Machine-learning estimates, not calculations

crystal & functional & remark & work of separation [J/m²] \\
\hline
I4/mcm Hf2Si(211) on Fd-3m Ge(100) & ML-predicted r2SCAN+rVV10 & this method failed a lab check: work of separation & 2.44 \\
Pm-3m CoGa(110) on F-43m GaAs(111)A & ML-predicted r2SCAN+rVV10 & this method failed a lab check: work of separation & 1.33 \\
VH₂ (111) [Fm3̄m] grown on C (111) [Fd3̄m] & ML-predicted r2SCAN+rVV10 & this method failed a lab check: work of separation & 4.05 \\
RuAl (111) [Pm3̄m] grown on YSi₂ (101̄1) [P6/mmm] & ML-predicted r2SCAN+rVV10 & - & 4.68 \\
YbHg (100) [Pm3̄m] grown on LaTe (100) [Fm3̄m] & ML-predicted r2SCAN+rVV10 & - & 1.23 \\
La (111) [Fm3̄m] grown on LaCuOSe (100) [P4/nmm] & ML-predicted r2SCAN+rVV10 & this method failed a lab check: work of separation & 1.85 \\
ErAs (100) [Fm3̄m] grown on Y₃Ge₄ (001) [Cmcm] & ML-predicted r2SCAN+rVV10 & - & 1.29 \\
I-43d Cu15Si4(100) on I4/mmm HfH2(112) & ML-predicted r2SCAN+rVV10 & - & 2.63 \\
Fm-3m SrO(100) on P-3c1 Mg4Nb2O9(0001) & ML-predicted r2SCAN+rVV10 & - & 1.3 \\
W₂B (001) [I4/mcm] grown on SnO₂ (100) [P4₂/mnm] & ML-predicted r2SCAN+rVV10 & this method failed a lab check: work of separation & 3.83 \\
Fm-3m TaC(100) on Fddd RuAl2(111) & ML-predicted r2SCAN+rVV10 & this method failed a lab check: work of separation & 1.95 \\
Li₂S (111) [Fm3̄m] grown on Ba₂OTe (001) [P4/nmm] & ML-predicted r2SCAN+rVV10 & - & 0.33 \\
Pt₃Te₄ (0001) [R3̄m] grown on CdS (101̄0) [P6₃mc] & ML-predicted r2SCAN+rVV10 & this method failed a lab check: work of separation & 0.46 \\
Pm-3m ScPd3(110) on Pm-3m NbRh3(110) & ML-predicted r2SCAN+rVV10 & - & 5.36 \\
MgAu (110) [Pm3̄m] grown on LaH₂ (110) [Fm3̄m] & ML-predicted r2SCAN+rVV10 & - & 1.27 \\
Pm-3m YbPd(111) on Pmc21 InGaN2(010) [wurtzite (10-10)] & ML-predicted r2SCAN+rVV10 & this method failed a lab check: work of separation & 2.38 \\
In (001) [I4/mmm] grown on CaTi₂O₄ (010) [Cmcm] & ML-predicted r2SCAN+rVV10 & - & 1.38 \\
Mo-terminated Mo₃Si (001) (A15 structure) covered by Os (0001) & ML-predicted r2SCAN+rVV10 & this method has passed no lab check, and failed one on pairs that react & 4.39 \\
R-3m BaTiF6(11-20) on P-3m1 MgI2(0001) & ML-predicted r2SCAN+rVV10 & - & 0.17 \\
VNi₃ (001) [I4/mmm] grown on Ca₂Si (001) [Pnma] & ML-predicted r2SCAN+rVV10 & this method failed a lab check: work of separation & 2.6 \\
PdTe₂ (0001) [P3̄m1] grown on ZrPtGe (001) [Pnma] & ML-predicted r2SCAN+rVV10 & - & 1.71 \\
Cr₂O₃ (011̄2) [R3̄c] grown on ScPO₄ (110) [I4₁/amd] & ML-predicted r2SCAN+rVV10 & - & 0.99 \\
Cmcm AgCuS(010) on F-43m ZnSe(100) & ML-predicted r2SCAN+rVV10 & - & 0.45 \\
W (110) [Im3̄m] grown on Bi₂In₄S₉ (100) [P2₁/m] & ML-predicted r2SCAN+rVV10 & this method failed a lab check: work of separation & 1.67 \\